Machine-learning estimates, not calculations

Task: estimate the ML-predicted r2SCAN+rVV10 result for Pna21 ZnCl2(010) on Fm-3m LiF(100).
Answer: W_sep 0.32 J/m²